Formula & Symmetry & System & Theory & Remark & Result \\
\hline
GeSn$_2$IrO$_8$ & I4/m & temp. 300 K & ML-r2SCAN+U & - & isotope-pure lattice thermal conductivity (LTC) 21 W/(m·K) \\
Al$_2$B$_{25}$ & P$\bar{4}$n2 & - & ML-HSE & - & estimated band gap 0.2 eV \\
CuInS$_2$(110) (I$\bar{4}$2d) grown on YScO$_3$(100) (Pnma), fit 2 & - & - & ML-r2SCAN+rVV10 & this method failed a lab check & work of separation (WoS) 1.2 J m⁻² \\
Cs2PdI2Br4 & P1 & - & ML-HSE & - & electronic contribution to the dielectric constant 5.7 \\
amorphous GeSbSe (atomic ratio Ge:Sb:Se = 25:14:61) & - & - & ML-r2SCAN+rVV10 & a learned potential made the glass & tensile modulus 19 GPa \\
crystalline VW/amorphous HfO$_2$ gate stack, with 4.5 O/nm² at the interface & - & - & ML-r²SCAN & a learned potential made the glass; this method failed a lab check & eWF 4.1 eV \\
crystalline MoTaN$_2$/amorphous HfSiO$_4$ gate stack & - & - & ML-r²SCAN & a learned potential made the glass & work of separation W$_{sep}$ without relaxation 0.9 J m⁻² \\
Cu(111)/ReB$_2$(10$\bar{1}$0) & - & - & ML-r2SCAN+rVV10 & this method failed a lab check & interfacial cleavage energy 3.9 J m⁻² \\